# Predictions of a model fitted to DFT (not calculations)

[ML-r2SCAN] Tl3Sn on amorphous HfO2 (remark: a learned potential made the glass): W_sep (unrelaxed) = 0.3 J/m²
[ML-r2SCAN] a-ZrO₂ with a LaMo metal gate (remark: a learned potential made the glass): W_sep (unrelaxed) = 3.3 J/m²
[ML-r2SCAN] Y3Pt on amorphous SiO2 (remark: a learned potential made the glass): W_sep (unrelaxed) = 3.1 J/m²
[ML-r2SCAN] a-Al₂O₃ with an IrZr metal gate, with 7 O/nm² at the interface (remark: a learned potential made the glass): W_sep (unrelaxed) = 2.9 J/m²